ML estimates for possibly hypothetical materials

Pm-3m RbMnF3(100) on Fd-3m C(100)
functional: ML-r²SCAN+rVV10
remark: this method failed a lab check
work of separation: 1.29 J/m²

BaSnO3(110) (Pm-3m) on a Gd2Ti2O7(110) (Fd-3m) substrate
functional: ML-r²SCAN+rVV10
remark: this method failed a lab check
work of separation: 1.38 J/m²

Fd-3m Pd13Te3(111) on Pnma Sb2Se3(101)
functional: ML-r²SCAN+rVV10
remark: this method failed a lab check
work of separation: 1.70 J/m²

NbAs2(001) (C2/m) on an AlGaN2(010) (Pmc21) [wurtzite (10-10)] substrate, fit 2
functional: ML-r²SCAN+rVV10
remark: this method failed a lab check
work of separation: 2.31 J/m²

Hf2Te(001) (C2/m) on a NaCl(100) (Fm-3m) substrate
functional: ML-r²SCAN+rVV10
remark: this method failed a lab check
work of separation: 0.30 J/m²

MgAu(100) (Pm-3m) on a MoTe2(0001) (P63/mmc) substrate
functional: ML-r²SCAN+rVV10
remark: this method failed a lab check
work of separation: 0.72 J/m²

RbCl(100) (Fm-3m) on a Ba3V2O8(01-15) (R-3m) substrate
functional: ML-r²SCAN+rVV10
remark: this method failed a lab check
work of separation: 0.44 J/m²

SnSe2(0001) (P-3m1) on a RuS2(100) (Pa-3) substrate
functional: ML-r²SCAN+rVV10
remark: this method failed a lab check
work of separation: 0.64 J/m²